- calcium metaborate [P21/c], V_B[0] defect, B-rich: ML-DFT-r2SCAN defect formation energy 9.78 eV
- Tb4Pt3B2 [P4/mmm], V_Tb[0] defect, Tb-rich: ML-DFT-r2SCAN defect formation energy 2.68 eV
- CaAl2GeO6 [R-3], V_O[0] defect, O-rich: ML-DFT-r2SCAN defect formation energy 5.51 eV
- EuSi5 [P6/mmm], V_Si[0] defect, Si-rich: ML-DFT-r2SCAN defect formation energy 0.11 eV
- Sc4Gd2O [I4/mmm], V_Gd[0] defect, Gd-rich: ML-DFT-r2SCAN defect formation energy 2.05 eV
- Ag2ZnGeTeSe3 [P1], V_Ag[0] defect, Ag-rich: ML-DFT-r2SCAN defect formation energy 0.41 eV
- MgV3N4 [P63/mmc], v_N[0] defect, N-rich: ML-DFT-r2SCAN defect formation energy 1.95 eV
- Li2Mo3Se4 [P-1], V_Se[0] defect, Se-rich: ML-r²SCANh defect formation energy 3.47 eV
- Ba8N2S [C2/m], V_S[0] defect, S-rich: ML-DFT-r2SCAN defect formation energy 4.70 eV
- Ba3SiTePo4 [I4/mcm], neutral Te vacancy, Te-rich: ML-DFT-r2SCAN defect formation energy 2.65 eV
- K3AcSc2Te6 [C2/m], V_Ac[0] defect, Ac-rich: ML-r²SCAN+rVV10 defect formation energy 6.89 eV
- Mn2AuS3 [Ibam], V_S[0] defect, S-rich: ML-DFT-r2SCAN defect formation energy 2.43 eV